Surrogate-model predictions

At the estimated r2SCAN+rVV10 level, trigonal Sc2C(0001) deposited on rhombohedral Ti8C5(0001) shows a separation work of 3.57 J/m^2.
At the estimated r2SCAN+rVV10 level, cubic YPt3(110) deposited on α-Pt2Si(112) shows a separation work of 4.34 J/m^2.
According to estimated r2SCAN+rVV10, hexagonal Ta2AlC(0001) deposited on cubic ZrIr3(100) has a separation work of 7.07 J/m^2.
According to estimated r2SCAN+rVV10, P-3m1 Ag2F(01-11) on R-3 MgTiO3(10-14) (remark: this method failed a lab check: work of separation) has a separation work of 1.12 J/m^2.
According to estimated r2SCAN+rVV10, a film of Rh(001) on CoSi(110) (remark: this method has passed no lab check, and failed one on pairs that react) has an ideal work of separation (W_sep) of 4.32 J/m^2.
At the estimated r2SCAN+rVV10 level, Pm-3n V3Si(110) on Cc Ga2Se3(010) (remark: this method failed a lab check: work of separation) shows a separation work of 3.27 J/m^2.
According to estimated r2SCAN+rVV10, δ-Ni2Si(100) deposited on hexagonal Tc(0001) has a separation work of 4.41 J/m^2.
According to estimated r2SCAN+rVV10, Fddd TiSi2(111) on P6/mmm YB2(11-20) has a separation work of 2.95 J/m^2.
According to estimated r2SCAN+rVV10, tetragonal Bi2OS2(001) deposited on cubic AgCl(110) has a separation work of 0.67 J/m^2.
According to estimated r2SCAN+rVV10, hexagonal C(0001) deposited on cubic LaPd3(100) has a separation work of 0.84 J/m^2.
At the estimated r2SCAN+rVV10 level, tetragonal ZnF2(100) deposited on cubic Rb2O(100) shows a separation work of 0.62 J/m^2.
According to estimated r2SCAN+rVV10, Pm-3m VTc(110) on P63/mmc Co(10-11) has a separation work of 4.91 J/m^2.
At the estimated r2SCAN+rVV10 level, cubic Nb3Al2C(100) deposited on tetragonal Hf3Si2(100) shows a separation work of 4.89 J/m^2.
At the estimated r2SCAN+rVV10 level, P4/mmm MnIr(110) on P21/m Bi2In4S9(001) (remark: this method failed a lab check: work of separation) shows a separation work of 2.27 J/m^2.
At the estimated r2SCAN+rVV10 level, cubic PtP2(100) deposited on orthorhombic AgCuS(010) shows a separation work of 1.56 J/m^2.
At the estimated r2SCAN+rVV10 level, trigonal BaMg2Bi2(0001) deposited on tetragonal CdSnP2(110) shows a separation work of 0.85 J/m^2.
According to estimated r2SCAN+rVV10, cubic Ir3Ge7(110) deposited on tetragonal Hf5Te4(100) has a separation work of 1.32 J/m^2.
According to estimated r2SCAN+rVV10, Pmmn Cu3Sn(021) on R3m NiS(11-20) has a separation work of 1.46 J/m^2.
According to estimated r2SCAN+rVV10, a film of Cu(111) on zinc blende-type SiC(110) (remark: this method failed its lab check) has an ideal work of separation (W_sep) of 2.83 J/m^2.
At the estimated r2SCAN+rVV10 level, bcc V(110) deposited on orthorhombic CaCl2(110) (remark: this method failed a lab check: work of separation) shows a separation work of 0.8 J/m^2.
At the estimated r2SCAN+rVV10 level, RuAl(110) on RuO2(100) (rutile structure) (remark: this method has passed no lab check, and failed one on pairs that react) shows an ideal work of separation (W_sep) of 3.07 J/m^2.
According to estimated r2SCAN+rVV10, fluorite CaF2(111) deposited on β-YSF(0001) has a separation work of 1.15 J/m^2.
According to estimated r2SCAN+rVV10, tetragonal WSi2(001) deposited on cubic Sc3InN(110) has a separation work of 2.8 J/m^2.
According to estimated r2SCAN+rVV10, cubic LuMg(110) deposited on rhombohedral B6P(10-11) (remark: this method failed a lab check: work of separation) has a separation work of 4.2 J/m^2.
According to estimated r2SCAN+rVV10, cubic ThN(111) deposited on hexagonal Be(0001) has a separation work of 3.19 J/m^2.
According to estimated r2SCAN+rVV10, cubic NbC(100) deposited on cubic AgSbF6(100) (remark: this method failed a lab check: work of separation) has a separation work of 1.2 J/m^2.
At the estimated r2SCAN+rVV10 level, cubic MgAu(111) deposited on hcp Tl(0001) shows a separation work of 1.32 J/m^2.
According to estimated r2SCAN+rVV10, orthorhombic Ca2SiO4(010) deposited on orthorhombic CaCl2(110) has a separation work of 0.84 J/m^2.
At the estimated r2SCAN+rVV10 level, D03 Fe3Si(111) deposited on rhombohedral Al4C3(0001) (remark: this method failed a lab check: work of separation) shows a separation work of 2.54 J/m^2.
According to estimated r2SCAN+rVV10, P6/mmm NbB2(11-20) on Fm-3m Rh(100) has a separation work of 5.2 J/m^2.
At the estimated r2SCAN+rVV10 level, Imma Zn2SnO4(010) [spinel (110)] on Pnma LaYO3(001) shows a separation work of 2.33 J/m^2.
According to estimated r2SCAN+rVV10, hexagonal MoN(11-20) deposited on cubic LaPt2(111) has a separation work of 3.39 J/m^2.